Estimates, from a fitted model

# ML-estimated linear thermal expansion coefficient [10⁻⁶ K⁻¹]; ML-estimated heat of formation [eV/atom]; ML-estimated bulk modulus B [GPa]; ML-estimated Young's modulus [GPa]; ML-estimated mean atomic volume [Å³ per atom]
K2Sb3.9As0.1S7 is 25.5, -0.60, 19.9, 26.6, 27.3
TiMgAlC (P63/mmc) is 10.3, -0.45, 112, 192, 14.12
TiC0.05N0.95 is 9.1, -1.74, 309, 473, 9.59
SnMgO3 is 8.0, -2.44, 163, 228, 11.13
W3Nb2O14 is -1.6, -2.40, 61, 86, 16.25
Sn3TaRbO9 is 5.6, -2.25, 111, 151, 14.93
Zr10In6Pb is 10.6, -0.46, 98, 134, 22.4
Tm0.04Mg2.96As2 is 15.2, -0.76, 54, 65, 22.8